# Learned estimates of DFT results for possibly hypothetical materials (not simulated directly)

When the monolayer BiOI/Ni(111) interface is calculated with ML-r2SCAN+rVV10, the unrelaxed work of separation is 0.68 J/m².